Calculated results with some random noise added

[approximate HSE06] m-HfO2, C_O substitution next to Zr at a Hf site (remark: C_O–Zr_Hf(+6) has rearranged away from the named sites; C_O–Zr_Hf(+6) may not be converged; the host may rearrange around C_O(+6); C_O(+6) may not be converged): binding energy (positive if they attract) (C_O(+6) + Zr_Hf(0) → C_O–Zr_Hf(+6)) = 0.03 eV
[approximate HSE06] β-Si3N4 (space group P63/m), vacancy on the Si sublattice paired with the V_N defect at nearest-neighbour distance (remark: v_Si can rearrange into a lower defect): binding energy, neutral complex from neutral partners = 5.83 eV
[approximate HSE06] zinc-blende GaAs, As_Ga-Ga_As complex: +1/0 level below the conduction band minimum = 1.5 eV
[approximate HSE06] alpha-Al2O3 (space group R-3c), Hf on Al's site next to La on Al's site: thermodynamic charge transition level (+2/+1) from the valence band = 0.73 eV
[approximate HSE06] cubic Y2O3 (space group Ia-3), complex of Zr substituting for Y and an O interstitial: binding energy (positive if they attract) (Zr_Y(+1) + O_i(0) → Zr_Y–O_i(+1)) = -0.02 eV
[approximate HSE06] wurtzite ZnO (space group P63mc), one N atom in place of a host O atom with substitutional S on the O site as its nearest neighbour (remark: N_O–S_O(+4) may not be converged; N_O–S_O can rearrange into a lower defect; the host may rearrange around N_O(+3)): reaction energy gain for N_O(+3) + S_O(0) + h⁺ → N_O–S_O(+4) = 0.88 eV
[approximate HSE06] GaSb (space group F-43m), vacancy-mediated boron diffusion, zinc-blende, on Ga's site, paired with a vacancy of Ga, charge -3: energy barrier for diffusion (excluding formation) (in all three dimensions) = 2.75 eV
[approximate HSE06] rhombohedral LaAlO3, Hf on Al's site next to Mg on Al's site: (+1/0) level measured from the valence band maximum = 0.58 eV
[approximate HSE06] wurtzite AlN, complex of Mg on the Al site and substitutional Zr on the Al sublattice: fixed-charge binding energy for Mg_Al(0) + Zr_Al(+1) → Mg_Al–Zr_Al(+1) = 0.42 eV
[approximate HSE06] diamond cubic Si (space group Fd-3m), Ga on Si's site next to interstitial F: binding energy at E_F = mid-gap = 0.51 eV
[approximate HSE06] wurtzite GaN (space group P63mc), Ge replacing a Ga atom next to Mn in place of one Ga atom: defect-pair binding energy for Ge_Ga(+1) + Mn_Ga(0) → Ge_Ga–Mn_Ga(+1) = 0.09 eV
[approximate HSE06] Hf0.5Zr0.5O2 in hafnia's polar orthorhombic form, with Hf and Zr in alternate (001) planes, Al_Hf-C_O pair: binding energy of the neutral pair = 3.33 eV
[approximate r2SCAN] Ru (space group P63/mmc), H_int, hcp: diffusion barrier (along [0 0 1]) = 0.53 eV
[approximate r2SCAN] ZnS (space group F-43m), Mo migration by the interstitial mechanism, zinc-blende, charge 0 (remark: At the highest saddle the closed shell isn't the lowest electronic state; If the spin changes on the way, to 4 unpaired electrons, the barrier in r2SCAN could be as low as 0.73 eV; If the spin changes on the way, to 4 unpaired electrons, the barrier in HSE06 could be as low as 0.77 eV; If the spin changes on the way, to 2 unpaired electrons, the barrier in r2SCAN in the smaller cell could be as low as 1.20 eV): migration enthalpy (in all three dimensions) = 1.86 eV
[approximate r2SCAN] NiSi2, interstitial N atoms, fluorite-type (remark: The final single points moved r2SCAN's barrier by +0.14 eV, so it depends on the k-points, or on which electronic state a run finds): hopping barrier for long-range diffusion (in all three dimensions) = 0.48 eV
[approximate HSE06] zinc-blende AlAs (space group F-43m), As vacancy beside an O atom occupying an As site (remark: the host may rearrange around O_As–v_As(+2); O_As–v_As can rearrange into a lower defect; at or just beyond a band edge in HSE06): thermodynamic +4/+2 level above the valence band = 0.34 eV